Estimated by a model fitted to DFT

C2/m NbSb2(20-1) on I41md NbP(001) by ML-estimated r2SCAN+rVV10 → W_sep 2.96 J m-2
Ba₂Nb₅O₉(001)/WS₂(0001) by ML-estimated r2SCAN+rVV10 (remark: this method failed a lab check: work of separation) → W_sep 1.04 J m-2
LaPt₂(111)/Zn(101̄0) by ML-estimated r2SCAN+rVV10 → W_sep 2.48 J m-2
P-3m1 La2O3(0001) on I41/a NbO2(100) by ML-estimated r2SCAN+rVV10 → W_sep 1.94 J m-2
VTc(111)/BiI₃(011̄2) by ML-estimated r2SCAN+rVV10 (remark: this method failed a lab check: work of separation) → W_sep 2.29 J m-2
TiSb₂(101)/Ca₄As₂O(001) by ML-estimated r2SCAN+rVV10 (remark: this method failed a lab check: work of separation) → W_sep 0.89 J m-2
TaNi₂(001)/hexagonal MoS₂(0001) by ML-estimated r2SCAN+rVV10 (remark: this method failed a lab check: work of separation) → W_sep 1.6 J m-2
NbSe₂(0001)/Sr₃As₄(010) by ML-estimated r2SCAN+rVV10 (remark: this method failed a lab check: work of separation) → W_sep 0.75 J m-2
V₅Si₃(100)/Ti₅Si₄(001) by ML-estimated r2SCAN+rVV10 → W_sep 4.62 J m-2
hexagonal CdS(101̄0)/SnS(100) by ML-estimated r2SCAN+rVV10 → W_sep 0.42 J m-2
cubic ZrO₂(111)/RuSi(110) by ML-estimated r2SCAN+rVV10 → W_sep 1.16 J m-2
NbRh₃(110)/ZnSe(110) by ML-estimated r2SCAN+rVV10 (remark: this method failed a lab check: work of separation) → W_sep 2.67 J m-2
Li(110) on WSi-ended W₅Si₃(110) by ML-estimated r2SCAN+rVV10 (remark: this method has passed no lab check, and failed one on pairs that react) → W_sep 2.36 J m-2
Pt(110)/Hf(101̄1) by ML-estimated r2SCAN+rVV10 → W_sep 6.37 J m-2
Cu₂O(110)/B₆P(101̄1) by ML-estimated r2SCAN+rVV10 → W_sep 1.85 J m-2
Pm-3m TbMg(110) on P6/mmm YCu5(10-10) by ML-estimated r2SCAN+rVV10 → W_sep 2.36 J m-2
P63/mmc TiSe(10-10) on P6222 NbSi2(0001) by ML-estimated r2SCAN+rVV10 → W_sep 1.95 J m-2
NbRh₃(110)/AuSn(0001) by ML-estimated r2SCAN+rVV10 → W_sep 3.39 J m-2
Ir(111) on BaWO₄(001) by ML-estimated r2SCAN+rVV10 (remark: this method failed a lab check: a work of adhesion's change between two substrates) → W_sep 0.83 J m-2
Hf₂Si(001)/In(001) by ML-estimated r2SCAN+rVV10 → W_sep 2.69 J m-2
I41/amd Sn(101) on P6/mmm TiB2(10-11) by ML-estimated r2SCAN+rVV10 → W_sep 1.95 J m-2
Ta₅N₆(0001)/VP(101̄0) by ML-estimated r2SCAN+rVV10 → W_sep 2.36 J m-2
P63/mmc Cd(0001) on I4/mcm Ta2Ni(211) by ML-estimated r2SCAN+rVV10 → W_sep 2.57 J m-2
Na(110)/Ca₅P₃O₁₂F(112̄0) by ML-estimated r2SCAN+rVV10 (remark: this method failed a lab check: work of separation) → W_sep 0.73 J m-2